BaSeO₃ (barium selenite) (P2₁/c) by ML-r²SCAN → hole effective mass mp* 5.5 mₑ
CaBe₂N₂ (I4/mcm) by ML-HSE06 with spin-orbit coupling where it matters, averaged at 300 K, over all directions → ⟨mh*⟩ (HSE06) 1.50 mₑ
Gd₅Tc₂O₁₂ (C2/c) by ML-r²SCAN+rVV10, averaged at 300 K → average effective mass of holes 7.8 mₑ
K₂BiF₈ (C2/m) by ML-r²SCAN → hole effective mass mp* 17.4 mₑ